Output of a DFT surrogate for known or invented materials (not calculations).

[ML-r2SCAN+rVV10] AgCl (space group P-3m1), (01-12) surface: surface energy = 0.29 J/m²
[ML-DFT (r2SCAN)] orthorhombic Ag2Au7Ga3Sr2 (space group Fmmm, #69): formation energy = -0.42 eV per atom
[ML-DFT (r2SCAN)] orthorhombic As4TiY2 (space group Cmmm, #65): plasma frequency = 3.59 eV
[ML-r2SCAN+rVV10 with HSE06 band edges] silver(III) oxide (010)/trigonal silica (10-10) heterointerface, lattice match 2: valence offset (film less substrate) = 1.13 eV
[ML-r2SCAN+rVV10] monoclinic MgSnTe4Tl2 (space group P2_1, #4), temperature: 300: mean lattice thermal conductivity with one isotope of each element at 300 K by the Boltzmann equation in r2SCAN = 0.290 W/(m K)
[ML-r2SCAN+rVV10] HfTiS4 (space group P2/m) (remark: without LO-TO splitting): highest zone-center phonon frequency = 353 cm⁻¹
[ML-r2SCAN+rVV10 with HSE06 band edges] Y(0001) on C(111) (diamond structure): electron barrier = 3.88 eV
[ML-r2SCAN+U and HSE06] rhombohedral AlCa2Cr3O8 (space group R-3m, #166): electronic permittivity = 3.72
[ML-DFT-PBEsol] trigonal ClGe2Ru3 (space group P-3m1, #164): shear modulus = 40.9 GPa
[ML-DFT (r2SCAN)] hexagonal Pt2Sn4V6Y (space group P6/mmm, #191): predicted band gap = 0.00 eV
[ML-DFT (r2SCAN)] tetragonal GeMg3Rh4 (space group I4/mmm, #139): plasma frequency = 5.66 eV
[ML-r2SCAN+rVV10] amorphous Ga6Ge30Se64 (remark: a learned potential made the glass): Young's modulus = 19.3 GPa